Surrogate-model predictions

estimated HSE06 run on β-Si3N4, Y on Si's site next to Y on Si's site (remark: shallow levels aren't counted) finished: ε(+1/0) above the valence band maximum = 0.34 eV
ML-estimated HSE06 run on baddeleyite-type HfO2, complex of Be occupying one Hf site and W on the Hf sublattice at nearest-neighbour separation (remark: shallow levels aren't counted) finished: -1/-2 charge-state transition energy above the VBM = 4.08 eV
estimated HSE06 run on rhombohedral LaAlO3, single Cl interstitial adjacent to Na on the La sublattice finished: binding energy for Na_La(-2) + Cl_i(0) → Na_La–Cl_i(-2) = 0.7 eV
ML-HSE06 run on cubic BN, single Co interstitial and the Zr_B substitutional defect side by side finished: pair binding energy at total charge 0 = 2.01 eV
estimated HSE06 run on silicon, beryllium atom occupying a silicon site paired with a Si_i interstitial finished: complex binding energy with E_F at the valence band's top = 3.23 eV
ML-HSE06 run on θ-Al2O3, H_i defect adjacent to one C atom in place of a host O atom (remark: shallow levels aren't counted) finished: -1/-3 level, VBM-referenced = 6.22 eV
estimated HSE06 run on α-GaN, one Se atom in place of a host N atom with C substituting for Ga as its nearest neighbour finished: energy released by the reaction C_Ga(+1) + Se_N(+1) + 2 e⁻ → C_Ga–Se_N(0) = 1.29 eV
surrogate HSE06 run on Hf0.5Zr0.5O2 in hafnia's polar orthorhombic form, with Hf and Zr in alternate (001) planes, single B atom replacing Hf as a nearest neighbour of the Be-on-Hf substitution finished: neutral-state association energy = 1.47 eV
surrogate r2SCAN run on ZnSe, mobile interstitial Co, q = +1, zinc-blende finished: activation energy for migration = 0.44 eV
ML-predicted HSE06 run on alpha-Ge, Te-on-Ge substitution and the Na interstitial side by side finished: binding energy for E_F pinned at the conduction band's bottom = 0.13 eV
ML-HSE06 run on ZrO2 (P21/c), Zn substituting Zr and migrating via a Zr vacancy with charge -6, monoclinic finished: migration barrier = 2.09 eV
ML-estimated HSE06 run on wurtzite AlN, Fe at a site normally held by Al next to one H atom in an interstitial position (remark: shallow levels aren't counted) finished: +1/0 level relative to the VBM = 1.98 eV